Machine-learning estimates for real and hypothetical materials:

Calculations on a-(Bi2O3)0.44(Nb2O5)0.31(Ga2O3)0.17(Al2O3)0.08 with ML-r²SCAN with HSE06's shift (remark: a learned potential made the glass; this method failed a lab check) yield a predicted Tauc gap energy ET of 3.79 eV.
With ML-HSE06, we obtain for a-Ge35As16Te49 (remark: a learned potential made the glass) a predicted band gap excluding tail states of 1.28 eV.
Calculations on ScAl3(110) on TaIr3(111) with ML-r²SCAN+rVV10 (remark: this method failed a lab check) yield a W_sep of 4.36 J m⁻².
Calculations on P63/mmc Ti(10-10) on I4/mcm TlInTe2(110), fit 2 with ML-r²SCAN+rVV10 with HSE06 band edges (remark: this method failed a lab check) yield a φBn of 0.05 eV.
With ML-HSE06, we obtain for Al on C's site in Sc2CF2 (P-3m1) (remark: further charges may be stable) an acceptor ionization energy (0/-1) of 1.47 eV.
With ML-r²SCAN+rVV10 with HSE06 band edges, we obtain for an As_Se center in CrSe3 (P21/c) (remark: further charges may be stable) an acceptor ionization energy (0/-1) of 0.74 eV.
Calculations on a dilute Si impurity in Ti (P63/mmc) with ML-r2SCAN yield a heat of solution ΔH_sol from the pure element of -1.37 eV.
With ML-r²SCAN+rVV10, without spin-orbit coupling, over all directions, we obtain for Sn3CrO6 (P-1) an effective mass of electrons of 0.43 m_e.
Calculations on GeZnTe2 (Pmn21) with ML-r²SCAN and r²SCAN+rVV10 yield a static dielectric constant of 25.8.
With ML-r²SCAN+rVV10, we obtain for 1L GeS in contact with ZrC(100) a work per unit area to rigidly separate the interface of 1.03 J m⁻².
Calculations on the Ta_Rh + Rh_Ta antisite pair in Ta3Rh (Immm) (charge: 0) with ML-r2SCAN yield a formation energy of a close antisite pair of 0.71 eV.
Calculations on Co(0001) on LaScO3(010) (orthorhombic perovskite structure) with ML-r²SCAN+rVV10 (remark: this method failed a lab check) yield a W_sep of 1.52 J m⁻².
Calculations on a-Co35Si44B21 with ML-r2SCAN (remark: a learned potential made the glass; the modulus is about 15% above a fully relaxed glass's) yield a tensile modulus of 172 GPa.
With ML-r²SCAN+D3, we obtain for amorphous Ge39Ga11Te50 (remark: a learned potential made the glass) an energy of formation per atom of -0.01 eV per atom.
With ML-r²SCAN+rVV10, we obtain for the (100) Ag2GeO3 surface (Cmc21) an E_vac − E_VBM of 5.97 eV.
Calculations on K2Ba2NpO6 (P1) with ML-r2SCAN yield an E_f of -2.77 eV per atom.